1. Rb$_{2}$NaIrCl$_{6}$ (I4/m): ML-r2SCAN+rVV10 electron mass (in the ab plane) 0.9 m_e